Crystal & Symmetry & Theory & ωp [eV] \\
\hline
AlSr2 & Pnma & ML-r2SCAN & 1.81 \\
AlCa2Sn6 & C2/m & ML-r2SCAN & 4.25 \\
Sc5Ru4P & P4/mmm & ML-r2SCAN & 5.40 \\
AuMn5Pd4 & P4/mmm & ML-r2SCAN & 3.57 \\
Ga2PdPt2 & P4/mbm & ML-r2SCAN & 5.33 \\
CrFeO2 & R-3m & ML-r2SCAN & 2.16 \\
Bi5Ga4Hf & P4/mmm & ML-r2SCAN & 5.88 \\
La2Rh3Au & R-3m & ML-r2SCAN & 3.58 \\
B3Mo5Si3W5 & Amm2 & ML-r2SCAN & 3.92 \\
Ni4SbSc & F-43m & ML-r2SCAN & 2.22 \\
In2RhSc3 & Cmmm & ML-r2SCAN & 2.93 \\
CoHf3Rh2 & Cmmm & ML-r2SCAN & 4.39 \\